CsGe2V3O9 in P63/mmc was studied in ML-r2SCAN+U, where its hole mass equals 17.4 m_e.
Within ML-r²SCAN, Nb8TlC4 in C2/m, No. 12 is found to have a resistivity at 300 K of 71 μΩ cm.
CaMn7In8HgBr16Cl7 in P-1, No. 2 was studied in ML-HSE, where its electronic permittivity equals 4.33.
Within ML-r2SCAN+rVV10, C20H40InN4O12 in P2, No. 3 is found to have a hole mass of 17.2 m_e.
Within ML-PBEsol+SOC, Sc5Sb6As4Au5 in P4/nmm is found to have a resistivity at 300 K of 32.2 μΩ cm.
monolayer BiOI on Sn(100) was studied in ML-r2SCAN+rVV10 with HSE06 band edges (remark: this method failed a lab check), where its electron barrier equals -0.34 eV.
amorphous W74La10B16 was studied in ML-r²SCAN (remark: a learned potential made the glass), where its formation energy equals 0.33 eV/atom.
Zn0.8125Mg0.1875Se/In0.3125Al0.6875P on GaAs(001) was studied in ML-HSE06+SOC (remark: this method failed a lab check), where its hole barrier from the first layer into the second equals -0.31 eV.
Within ML-HSE06+SOC, the Si/Al0.75Ga0.25As0.8125P0.1875 heterojunction, strained to GaAs (110) (remark: this method failed a lab check) is found to have a hole barrier from the first layer into the second of 0.40 eV.
Within ML-r2SCAN+rVV10, Fe2GeO in Pmmn, No. 59 is found to have a shear modulus of 43.7 GPa.
Within ML-r²SCAN, YAuZnAl2 in I4mm, No. 107 is found to have an estimated band gap of 0.00 eV.
2L-TaNiTe5 was studied in ML-r2SCAN+rVV10 (remark: this method failed a lab check), where its work of separation equals 0.347 J/m².
Within ML-r²SCAN, (Be,Te)Ox-inserted amorphous SiO2/HfO2 (inserted cations: 50% Be, 50% Te) (remark: a learned potential made the glass; this method failed a lab check; the HfO2 is largely crystalline) is found to have a threshold shift of -0.420 V.
An isolated Mo impurity in body-centered cubic tungsten was studied in ML-r²SCAN, where its heat of solution from its element equals -0.11 eV.
Ni2BP in P3m1, No. 156 was studied in ML-HSE, where its estimated band gap equals 0.00 eV.
amorphous Ge11As7B9Se73 was studied in ML-r2SCAN+rVV10 (remark: a learned potential made the glass), where its density equals 4.04 g/cm³.
The (001) surface of CsCoP in P4/nmm was studied in ML-r2SCAN+rVV10, where its surface energy equals 0.11 J/m².
Within ML-r²SCAN, a neutral Ba vacancy in BaNb2O6 in P21/c (Ba-rich) is found to have a defect formation energy of 10.72 eV.
Within ML-r2SCAN+rVV10 with HSE06 band edges, monolayer ZrNCl contacted by PtTe (remark: this method failed a lab check) is found to have an electron barrier of 0.29 eV.
Within ML-r2SCAN+rVV10, amorphous Mg0.92Hf0.08O0.621N0.306 (remark: a learned potential made the glass) is found to have a density of 3.57 g/cm³.
Cs3TlNi2Te4 in P-42m, No. 111 was studied in ML-r²SCAN, where its mean electron mass equals 1.29 electron masses.
AgZnGaS3 in I-42d (temperature: 300) was studied in ML-r2SCAN+rVV10, where its mean lattice thermal conductivity with one isotope of each element at 300 K by the Boltzmann equation in r2SCAN equals 2.18 W/(m K).
Within ML-HSE06+SOC, the InSb0.125As0.875/MgTe0.4375S0.5625 heterojunction, strained to InP (110) (remark: this method failed a lab check) is found to have a hole barrier from the first layer into the second of 1.34 eV.
Within ML-r2SCAN+rVV10 with HSE06 band edges, Fm-3m NdSb(100) on Fm-3m NaI(100) (remark: this method failed a lab check; 4f levels left out) is found to have an electron barrier of 1.83 eV.
Within ML-r²SCAN, a Ti3SiC2/AlSb (110) stack is found to have an interface energy of -0.13 J/m².
A dilute Mn solute in Au in Fm-3m was studied in ML-r²SCAN, where its heat of solution from its element equals -0.88 eV.
Zn3In2Si3O12 in Ia-3d, No. 230 was studied in ML-HSE, where its electronic permittivity equals 3.24.
Y2Fe9Co8 in C2/m, No. 12 was studied in ML-r²SCAN, where its resistivity at 300 K equals 20.6 μΩ cm.
RbY6S3N3F4 in P3 (at 300 K) was studied in ML-r²SCAN, where its isotopically pure lattice thermal conductivity equals 3.4 W/(m K).
Within ML-r²SCAN, the (110) surface plane of CaTiPd6 in P4/mmm, No. 123 is found to have a surface energy of 1.50 J/m².
Within ML-RPBE, the (100) surface plane of La3AsTe3 in P21/m, No. 11 is found to have an adsorption energy of OH by RPBE of -0.01 eV.
Within ML-r2SCAN+rVV10, P213 RhSi(111) on R-3m Bi2Se3(0001) (remark: this method failed a lab check) is found to have a work of separation of 1.12 J/m².